Surrogate-model predictions

estimated HSE06 run on zinc-blende InP, S_P substitutional defect in the first coordination shell of the K interstitial finished: energy released by the reaction S_P(+1) + K_i(+1) + 2 e⁻ → S_P–K_i(0) = -0.35 eV
ML-predicted HSE06 run on β-Ga2O3, Cl atom at an interstitial site paired with an extra, interstitial K atom finished: energy gain upon Cl_i(0) + K_i(+1) → Cl_i–K_i(+1) = 0.27 eV
ML-HSE06 run on alpha-quartz SiO2 in P3221, Ba on Si's site next to interstitial vanadium (V, which isn't a vacancy) finished: binding energy E_b (energy cost of separating the pair) for Fermi level at the conduction band minimum = 0.19 eV
ML-HSE06 run on InGaZnO4 in P2/m, Be_Zn-Mg_In complex, an ordered alloy finished: binding energy (positive if they attract) (Fermi level at the conduction band's bottom) = -0.03 eV
ML-estimated HSE06 run on germanium, In_Ge-Cu_i complex finished: binding energy when E_F lies at the valence band's top = 0.37 eV
ML-predicted HSE06 run on α-Al2O3, Na on Al's site next to a vacancy of O (remark: shallow levels aren't counted) finished: transition level above valence band (+2/+1) = 0.37 eV
ML-estimated HSE06 run on polar orthorhombic HfO2, Si substituting for O beside F substituting for O finished: binding energy of the complex formed via F_O(+1) + Si_O(0) → F_O–Si_O(+1) = 0.38 eV
ML-HSE06 run on bulk 2H-WSe2, Nb_W-Sn_W pair finished: binding energy (positive if they attract) (Nb_W(-1) + Sn_W(0) + h⁺ → Nb_W–Sn_W(0)) = 0.05 eV